Values estimated by a neural network:

Hg4In3Cd2Li3Se12 (I-42m, tetragonal) | ML-r2SCAN+rVV10 | rigidity modulus: 14 GPa
NbTeSeI2 (P-1, triclinic) | ML-r2SCAN+rVV10 | bulk elastic modulus: 23 GPa
Nb2Gd2Nd2NaKO12 (P-1, triclinic) | ML-r²SCAN | electron band mass: 4 m_e
BeOsSi (Fdd2, orthorhombic), O_Be, in the growth that favours it most | ML-r2SCAN+rVV10 with HSE06 band edges (remark: further charges may be stable) | energy of defect formation with the Fermi level at the gap centre: 3.7 eV
In0.875Al0.125P/Hg0.25Cd0.1875Mg0.5625S on AlP(110) | ML-HSE06+SOC (remark: this method failed a lab check) | ΔEv (In0.875Al0.125P relative to Hg0.25Cd0.1875Mg0.5625S): 1.3 eV
WRu5 (P-62m), (10-11) surface | ML-r²SCAN | ΔE_F* (r2SCAN): -1.3 eV
ZnCaBaP2 (Cmc21, orthorhombic) | ML-r2SCAN and r2SCAN+rVV10 | total (electronic + ionic) dielectric constant: 17
Pt(111)/Sc2O2S(0001) interface | ML-r2SCAN+rVV10 (remark: this method failed a lab check) | interfacial work of separation: 1.2 J m-2
Hf2Ni deposited on Si(110) | ML-r2SCAN with HSE06 band edges (remark: this method failed a lab check) | Ec − EF at the interface: 0.4 eV
PbHf0.75Ge0.25O3/Sr0.5Pb0.5Sn0.5Ge0.5O3 on NdScO3(001) | an ML model of a dielectric-dependent hybrid+SOC (remark: this method failed a lab check) | ΔEv (PbHf0.75Ge0.25O3 relative to Sr0.5Pb0.5Sn0.5Ge0.5O3): 0.3 eV
Y2O2Se (P-3m1), Cl on O's site, in the growth that favours it most | ML-r2SCAN with HSE06 band edges (remark: further charges may be stable) | energy of defect formation with the Fermi level at the gap centre: 1.1 eV
Mo5Nb2Pd5(10-12) surface (P-6, hexagonal) | ML-r²SCAN | electron work function: 4.3 eV
amorphous Ge–Se–S (61 at.% Ge, 5 at.% Se and 34 at.% S) | ML-r2SCAN+D3 (remark: a learned potential made the glass) | formation energy per atom (ΔEf): -0.1 eV per atom
Rb2Pb(TeO4)2 (R-3m), (10-11) surface, from the bulk band edges | ML-HSE06 | VBM depth below vacuum: 6.2 eV
Sr0.5Ca0.5TiO3/SrSn0.5Ti0.5O3 on LSAT(001) | an ML model of a dielectric-dependent hybrid+SOC (remark: this method failed a lab check) | ΔEc (SrSn0.5Ti0.5O3 relative to Sr0.5Ca0.5TiO3): 1.2 eV
In0.5625Al0.125Ga0.3125P/ZnTe0.0625Se0.9375 heterojunction, (110) orientation, at the in-plane lattice constant of Ge | ML-HSE06+SOC (remark: this method failed a lab check) | ΔEc (ZnSe0.9375Te0.0625 relative to In0.5625Al0.125Ga0.3125P): -0.1 eV
ZnRbCs3P14 (P1, triclinic) | ML-r²SCAN | ΔEf: -0.4 eV per atom
CsO(011)/SnF3(110) | ML-r2SCAN+rVV10 with HSE06 band edges | ΔEv (CsO relative to SnF3): 2.8 eV
Be3NiRbF9 (P-6c2, hexagonal) | ML-r²SCAN | ion-clamped dielectric constant: 2.0
Fe(110)/HfS2(0001) interface | ML-r2SCAN+rVV10 (remark: this method failed a lab check) | interfacial work of separation: 1.4 J m-2
P21/c As2Se3(010) on Fd-3m Si(100) | ML-r2SCAN+rVV10 with HSE06 band edges | ΔEv (As2Se3 relative to Si): -0.3 eV
Zn2Ni6B (Fm-3m, cubic) | ML-r2SCAN+rVV10 | predicted energy band gap: 0.0 eV
BiSb3O9 (P21/m), Sn on Bi's site | ML-HSE06 (remark: further charges may be stable) | (0/-1) defect level above the top of the valence band: 2.3 eV
Al2Zn2S5 (P21, monoclinic), Vac_S | ML-r2SCAN+rVV10 with HSE06 band edges (remark: further charges may be stable) | (0/-1) defect level above the top of the valence band: 3.4 eV